* Be$_{5}$PdTe$_{6}$ in P4$_{2}$/mmc: ML-r²SCAN formation energy from the elements -0.41 eV/atom
* CaLaHf$_{2}$Rh$_{2}$ in R3m: ML-r²SCAN plasma frequency 3.04 eV
* crystalline IrC deposited on a-ZrO$_{2}$: ML-r²SCAN (remark: a learned potential made the glass; this method failed a lab check) eWF 4.53 eV
* TaS$_{2}$–ML HfSe$_{2}$ interface: ML-r²SCAN+rVV10 with HSE06 band edges (remark: this method failed a lab check) Schottky barrier height for electrons 1.14 eV